Estimates, from a fitted model

Columns: ML-estimated heat of formation [eV atom⁻¹]; ML-estimated volume per atom [Å³/atom]
Ge1 H4 O10 U2 is -2.24 12.77
SmTh is -0.02 33.1
O3 Pu1 Sr1 is -3.45 15.48
Pu2 Ta3 is -0.04 20.6
Ac2 As1 Cl1 H2 is -1.49 21.8
Cs2NaPuI6 is -1.62 46.1
rock salt PaAs is -1.21 23.8
Li4NpS5 is -1.49 18.68
AgO3U is -2.55 14.22
U2GeH4S10 is -0.79 21.6
As2 O7 Th1 is -2.30 14.71
UFeS4 (Pbcn) is -1.12 20.2
Pu1 Si3 is -0.48 16.90
Si1 Sn1 Th1 is -0.59 24.2
O6 Si2 Th1 is -3.50 13.16